Machine-learning estimates for possibly hypothetical materials (not calculations):

ML-r2SCAN gives melt-quenched amorphous Si$_{0.46}$Mg$_{0.36}$Sc$_{0.18}$O$_{1.127}$N$_{0.282}$ (remark: a learned potential made the glass) a predicted band gap (tail states included) of 3.38 eV. ML-HSE06 gives melt-quenched amorphous Ga$_{5}$Ge$_{19}$Te$_{44}$Se$_{32}$ (at.%) (remark: a learned potential made the glass) a predicted band gap (tail states excluded) of 1.56 eV. ML-r2SCAN predicts that amorphous Si85La15 oxynitride with 18% N (remark: a learned potential made the glass) has a predicted band gap (tail states included) of 3.58 eV. ML-r2SCAN predicts that melt-quenched amorphous (Al$_{2}$O$_{3}$)$_{0.379}$(La$_{2}$O$_{3}$)$_{0.234}$(TeO$_{2}$)$_{0.387}$ (remark: a learned potential made the glass) has a predicted band gap (tail states included) of 3.28 eV. ML-HSE06 gives melt-quenched amorphous (Al$_{2}$O$_{3}$)$_{0.286}$(SiO$_{2}$)$_{0.496}$(Y$_{2}$O$_{3}$)$_{0.218}$ (remark: a learned potential made the glass) a predicted band gap (tail states included) of 5.60 eV. ML-r2SCAN+D3 gives amorphous As25Ge16Te5Se54 (remark: a learned potential made the glass) a predicted band gap (tail states excluded) of 1.62 eV. ML-HSE06 gives melt-quenched amorphous As$_{41}$Sb$_{59}$ (at.%) (remark: a learned potential made the glass) a predicted band gap (tail states excluded) of 1.28 eV. ML-r2SCAN+D3 gives melt-quenched amorphous Ga$_{8}$Ta$_{7}$Ge$_{6}$Te$_{79}$ (at.%) (remark: a learned potential made the glass) a predicted band gap (tail states excluded) of 0.96 eV. ML-r2SCAN predicts that amorphous Si53Al28Lu19 oxynitride with 39% N (remark: a learned potential made the glass) has a predicted band gap (tail states included) of 3.38 eV. ML-HSE06 predicts that amorphous Te35Sr32Al27Y6 oxide (remark: a learned potential made the glass) has a predicted band gap (tail states included) of 4.13 eV. ML-r2SCAN+D3 predicts that amorphous Si36Sb16Se36S12 (remark: a learned potential made the glass) has a predicted band gap (tail states excluded) of 1.69 eV. ML-r2SCAN predicts that amorphous Si63La32Ti5 oxide (remark: a learned potential made the glass) has a predicted band gap (tail states included) of 3.88 eV. ML-r2SCAN+D3 predicts that melt-quenched amorphous Ga$_{28}$Se$_{72}$ (at.%) (remark: a learned potential made the glass) has a predicted band gap (tail states excluded) of 1.42 eV. ML-HSE06 predicts that melt-quenched amorphous La$_{0.63}$Si$_{0.37}$O$_{0.969}$N$_{0.477}$ (remark: a learned potential made the glass) has a predicted band gap (tail states included) of 3.85 eV. ML-r2SCAN+D3 gives melt-quenched amorphous Ge$_{20}$As$_{24}$Te$_{49}$Se$_{7}$ (at.%) (remark: a learned potential made the glass) a predicted band gap (tail states excluded) of 1.06 eV. ML-HSE06 gives amorphous Ge21Si8S55Se16 (remark: a learned potential made the glass) a predicted band gap (tail states excluded) of 2.97 eV. ML-HSE06 predicts that melt-quenched amorphous Ge$_{41}$Si$_{24}$Te$_{27}$S$_{8}$ (at.%) (remark: a learned potential made the glass) has a predicted band gap (tail states excluded) of 1.51 eV. ML-r2SCAN gives melt-quenched amorphous (SiO$_{2}$)$_{0.592}$(Y$_{2}$O$_{3}$)$_{0.254}$(La$_{2}$O$_{3}$)$_{0.155}$ (remark: a learned potential made the glass) a predicted band gap (tail states included) of 4.52 eV. ML-HSE06 gives melt-quenched amorphous Ge$_{12}$As$_{54}$Se$_{34}$ (at.%) (remark: a learned potential made the glass) a predicted band gap (tail states excluded) of 1.88 eV. ML-HSE06 predicts that melt-quenched amorphous Ge$_{7}$As$_{20}$Se$_{63}$S$_{10}$ (at.%) (remark: a learned potential made the glass) has a predicted band gap (tail states excluded) of 2.32 eV. ML-r2SCAN predicts that melt-quenched amorphous (SiO$_{2}$)$_{0.788}$(Al$_{2}$O$_{3}$)$_{0.139}$(Y$_{2}$O$_{3}$)$_{0.073}$ (remark: a learned potential made the glass) has a predicted band gap (tail states included) of 4.71 eV. ML-r2SCAN+D3 gives amorphous Ge23Si11As14S44Se8 (remark: a learned potential made the glass) a predicted band gap (tail states excluded) of 1.92 eV. ML-r2SCAN gives melt-quenched amorphous (GeO$_{2}$)$_{0.65}$(MgO)$_{0.35}$ (remark: a learned potential made the glass) a predicted band gap (tail states included) of 3.47 eV. ML-r2SCAN predicts that melt-quenched amorphous (Y$_{2}$O$_{3}$)$_{0.466}$(SrO)$_{0.496}$(P$_{2}$O$_{5}$)$_{0.038}$ (remark: a learned potential made the glass) has a predicted band gap (tail states included) of 3.63 eV. ML-r2SCAN+D3 predicts that melt-quenched amorphous Ga$_{10}$Si$_{27}$Se$_{63}$ (at.%) (remark: a learned potential made the glass) has a predicted band gap (tail states excluded) of 2.18 eV. ML-r2SCAN+D3 predicts that melt-quenched amorphous Ga$_{6}$Si$_{8}$Se$_{23}$S$_{63}$ (at.%) (remark: a learned potential made the glass) has a predicted band gap (tail states excluded) of 1.90 eV. ML-HSE06 predicts that melt-quenched amorphous As$_{31}$S$_{69}$ (at.%) (remark: a learned potential made the glass) has a predicted band gap (tail states excluded) of 2.78 eV. ML-r2SCAN predicts that amorphous Ta37Al33Sc16Si14 oxide (remark: a learned potential made the glass) has a predicted band gap (tail states included) of 3.90 eV. ML-r2SCAN gives melt-quenched amorphous (La$_{2}$O$_{3}$)$_{0.581}$(Sc$_{2}$O$_{3}$)$_{0.324}$(SiO$_{2}$)$_{0.095}$ (remark: a learned potential made the glass) a predicted band gap (tail states included) of 3.92 eV. ML-r2SCAN predicts that melt-quenched amorphous (SiO$_{2}$)$_{0.573}$(Al$_{2}$O$_{3}$)$_{0.22}$(MgO)$_{0.207}$ (remark: a learned potential made the glass) has a predicted band gap (tail states included) of 4.37 eV. ML-r2SCAN predicts that amorphous Al36Si33Y31 oxide (remark: a learned potential made the glass) has a predicted band gap (tail states included) of 4.53 eV. ML-HSE06 gives melt-quenched amorphous (MgO)$_{0.603}$(Ga$_{2}$O$_{3}$)$_{0.212}$(La$_{2}$O$_{3}$)$_{0.071}$(SiO$_{2}$)$_{0.115}$ (remark: a learned potential made the glass) a predicted band gap (tail states included) of 4.67 eV.